# A fitted model's guesses for known or invented materials

ML-r2SCAN meta-GGA predicts that W2InC in R-3m has a plasma frequency ωp of 5.54 eV. ML-r²SCAN+rVV10 gives C22H18N4O2 in P-1 a modulus of elasticity in shear of 6.0 GPa. ML-r2SCAN meta-GGA gives Mg7Nb14Ge5Se29S4 in Cm (at 300 K) a lattice contribution to thermal conductivity in the isotopically pure limit of 5.3 W/mK. ML-r²SCAN+rVV10 with HSE06 band edges gives R32 Ni3S2(21-31) on Fm-3m GeTe(111) (remark: this method failed a lab check) an n-type barrier height of 0.42 eV.